In place of calculations or measurements, all entries below give a machine-learned model's estimate of what the named method would yield. Some random noise has been added.

Estimated interfacial work of separation for Ni(111) on ZrO2(111) (baddeleyite type) with 5.1 atoms of Cl per square nanometre trapped beneath the film (remark: this method failed a lab check: a work of adhesion's change between two substrates) (ML-r2SCAN+rVV10): 0.4 J/m^2.
The predicted relaxed work of separation (impurity left on the energetically preferred surface) for the Re(0001)/molybdenum disilicide-structured MoSi2(001) interface after the addition of B at 3.5 atoms per nm² (remark: not checked against measurements), using ML-r²SCAN, is 3.7 J/m^2.
Checked the ML-r2SCAN+rVV10 work of separation after relaxation for Al3Sc(111) on B-terminated aluminium diboride-structured VB2(0001) with 6.9 atoms/nm² of O trapped beneath the film (remark: this method has passed no lab check, and failed one on pairs that react) and got about 2.04 J/m^2.
If ML-r²SCAN is used for the Li(110)/Nb-terminated aluminium diboride-structured NbB2(0001) interface with an amount of F equivalent to 0.40 ML (remark: not checked against measurements), the resulting interfacial work of separation is 1.5 J/m^2.
The short answer is that the ML-r2SCAN+rVV10 relaxed work of separation for the Cu(111)/MnP-structured NiSi(011) stack with Mg at 2/3 monolayer coverage between the layers (remark: this method has passed no lab check, and failed one on pairs that react) is 2.7 J/m^2.
This section concerns B-terminated aluminium diboride-structured TiB2(0001) covered first with 9.5 atoms/nm² of F and then with Fe(110) (remark: not checked against measurements), whose relaxed film-substrate work of separation in ML-r²SCAN is about 1.89 J/m^2.
With ML-r²SCAN, the work of separation (relaxed separated slabs minus the joined interface, per unit area, with the impurity on its preferred side) for Fe(110) on MnP-structured NiGe(210) with N at 4.0 atoms per nm² between them (remark: not checked against measurements) is 2.5 J/m^2.
The relaxed work of separation (impurity left on the energetically preferred surface) for the Sb(0001)/rock salt-structured NaCl(001) interface with B at an areal density of 8.1 nm^-2 (remark: this method failed a lab check: a work of adhesion's change between two substrates), according to ML-r2SCAN+rVV10, is 0.19 J/m^2.
For reference, the ML-r²SCAN work of separation after relaxation for Pt(111)/lithium niobate-structured LiNbO3(11-20) with 1.2e15 atoms/cm² of Cl between film and substrate (remark: not checked against measurements) is 0.6 J/m^2.
Q: What is the ML-r²SCAN relaxed separation work (lower of the values for leaving the impurity on the film or on the substrate) for the Bi(0001)/V-terminated aluminium diboride-structured VB2(0001) interface with a sheet density of 9.7e14 H atoms per cm² (remark: not checked against measurements)? A: about 0.6 J/m^2.
With the ML-r2SCAN+rVV10 functional, the relaxed interfacial work of separation for Al(111) on molybdenum disilicide-structured MoSi2(101) with B at 12.4 atoms per nm² where the two meet (remark: this method has passed no lab check, and failed one on pairs that react) works out to about 1.99 J/m^2.
The ML-r²SCAN functional places the film-substrate work of separation (including relaxation, with the impurity remaining on the surface where it is more stable) for the Sb(0001)/ruthenium diboride-structured RuB2(110) junction incorporating Al at 0.88 monolayer coverage (remark: not checked against measurements) at about 0.75 J/m^2.
ML-r2SCAN+rVV10 predicts the relaxed work of separation (cost per unit area of detaching the film, with the impurity on the more favourable face) for the interface between Pt(001) and rutile-structured RuO2(100) containing 13.2 atoms of Cl per square nanometre (remark: this method has passed no lab check, and failed one on pairs that react) to be 1.6 J/m^2.
